Surrogate-model predictions

According to ML-predicted r2SCAN+rVV10, Fm-3m NdTe(100) on P42/mnm TiO2(100) (remark: this method failed a lab check: work of separation) has a work of separation W_sep of 1.31 J/m^2.